Estimates for ideal, clean interfaces

1. Pm-3m Cu3Au(111) on Pm-3m TbZn(111): estimated r2SCAN+rVV10 work of separation 3.02 J/m²
2. Im-3m Ta(100) on Immm Na2PtO2(001): estimated r2SCAN+rVV10 (remark: this method failed a lab check: work of separation) work of separation 1.52 J/m²
3. Fm-3m LaSe(100) on R-3m CaGa2As2(11-20): estimated r2SCAN+rVV10 (remark: this method failed a lab check: work of separation) work of separation 1.17 J/m²
4. SmRh(111) (Pm-3m)/Gd3NbO7(111) (Cmcm) interface: estimated r2SCAN+rVV10 (remark: this method failed a lab check: work of separation) work of separation 1.91 J/m²
5. Zn2SnO4(001) (Imma) [spinel (100)]/NaMgAs(001) (P4/nmm) interface: estimated r2SCAN+rVV10 work of separation 1.32 J/m²
6. Y(0001)/diamond-type C(001) interface: estimated r2SCAN+rVV10 (remark: this method failed its lab check) work of separation 4.32 J/m²
7. ZrB12(111) (Fm-3m)/Ga2O3(0001) (R-3c) interface: estimated r2SCAN+rVV10 (remark: this method failed a lab check: work of separation) work of separation 1.92 J/m²
8. Si(111) (Fd-3m)/Ba5Ta4O15(0001) (P-3m1) interface: estimated r2SCAN+rVV10 work of separation 0.37 J/m²
9. TiTc(110) (Pm-3m)/Nd(0001) (P63/mmc) interface: estimated r2SCAN+rVV10 work of separation 3.2 J/m²
10. CoPt(101) (P4/mmm)/MoTe2(0001) (P63/mmc) interface: estimated r2SCAN+rVV10 (remark: this method failed a lab check: work of separation) work of separation 1.16 J/m²
11. W(110) (Im-3m)/AgAlS2(110) (I-42d) interface: estimated r2SCAN+rVV10 (remark: this method failed a lab check: work of separation) work of separation 2.18 J/m²
12. Ni2Si(100) (Pnma)/MgS(100) (Fm-3m) interface: estimated r2SCAN+rVV10 (remark: this method failed a lab check: work of separation) work of separation 1.48 J/m²
13. Fm-3m Co(110) on I4/mcm Fe2B(101): estimated r2SCAN+rVV10 work of separation 4.12 J/m²
14. NaYS2(0001) (R-3m)/InGaO3(0001) (P63/mmc) interface: estimated r2SCAN+rVV10 work of separation 0.8 J/m²
15. V3Sb(100) (Pm-3n)/PtSi(100) (Pnma) interface: estimated r2SCAN+rVV10 work of separation 3.36 J/m²
16. Mo3Si(100) (Pm-3n)/ZrSi2(010) (Cmcm) interface: estimated r2SCAN+rVV10 work of separation 4.14 J/m²
17. Hf3Te2(001) (I4/mmm)/Zn(10-10) (P63/mmc) interface: estimated r2SCAN+rVV10 work of separation 0.5 J/m²
18. Cmcm Nb2B3(010) on P4/mbm YB4(001): estimated r2SCAN+rVV10 work of separation 4.8 J/m²
19. LaScO3(001) (Pnma)/BaO(100) (Fm-3m) interface: estimated r2SCAN+rVV10 work of separation 0.71 J/m²
20. Bi2Ru2O7(110) (Fd-3m)/Sr2SnS4(100) (Ama2) interface: estimated r2SCAN+rVV10 (remark: this method failed a lab check: work of separation) work of separation 1.02 J/m²
21. I4/mmm TaNi2(001) on P21/m MoTe2(001): estimated r2SCAN+rVV10 work of separation 1.7 J/m²
22. TiH2(101) (I4/mmm)/HfRu(100) (Pm-3m) interface: estimated r2SCAN+rVV10 work of separation 3.56 J/m²
23. BaSnO3(110) (Pm-3m)/BaMoO4(001) (I41/a) interface: estimated r2SCAN+rVV10 work of separation 1.13 J/m²
24. Pm-3m NdHg(110) on Pnma ZrGe(001): estimated r2SCAN+rVV10 work of separation 1.94 J/m²